{"compound": "Co5Ti6", "space_group": "I4/mmm", "method": "ML-r2SCAN", "bulk modulus K [GPa]": 153}